Estimates, from a fitted model

For each compound: ML-estimated modulus of compression [GPa]; ML-estimated total thermal conductivity [W/(m K)]; ML-estimated formation energy [eV/atom]
CsBiO2 24.2 1.10 -1.4
LiNiH3 73 46.7 -0.25
PdV2 192 25.0 -0.15
Ba17Ga3O7 23.8 0.70 -1.6
Gd0.06Mg0.94Rh 120 60 -0.44
Ba0.42Na4Sb6.39Sn5.61 32.6 3.26 -0.31
Sc0.67Zr0.33F3.3 70 4.84 -4.2
In7O12Ca 170 4.55 -2.1
SmCuO3 164 4.18 -2.3
Lu6CrO12 155 2.68 -3.5
CaS6 19.6 1.93 -0.66
InPd(WO4)2 145 3.06 -1.9
Cd8Ni5 95 52 -0.05
Al1.4Li1.6Ni2 94 71 -0.34
rhombohedral CdCS3 [R-3c] 41.2 1.52 -0.28
Ni0.97Pd0.03 186 157 -0.02
EuSi2Ru2 103 17.6 -0.8
SbSi2 56 15.0 0.03
YGdO3 144 2.88 -3.9
AlPSe3 29.7 2.47 -0.56
Bi2Te1.75S0.02Se1.17 39.7 0.91 -0.21
Sc6S 66 5.7 -0.64
Re0.995Mo0.005B2 364 84 -0.45
Mg3CoN2O 122 5.8 -1.4